formula  space group  method  DD-r²SCANH direct–fundamental gap difference Eg,dir − Eg [eV]
Nb3Al2Zn6N11  Imma, No. 74  ML-DD-r2SCANH with spin-orbit coupling  0.10
gadolinium zirconate (Gd2Zr2O7)  Fd-3m, No. 227  ML-DD-r2SCANH  0.00